Estimates, from a fitted model

Columns: ML-estimated work function [eV]; ML-estimated thermal conductivity [W/(m K)]; ML-estimated volume per atom V₀ [Å³]; ML-estimated modulus of compression [GPa]
CsNd2CuSe4 = 3.77 0.98 29 44.1
B2TePb2O8 = 5.19 1.88 13.0 68
CH5N2SnCl3 = 5.00 1.09 15.4 11.2
NiP6 [Pm-3m, #221] = 5.11 9.4 16.5 82
Cd2Ge = 4.25 12.1 23 59
GeCl2 = 5.14 1.57 26 19.2
PtW2 = 4.99 21.1 15.4 328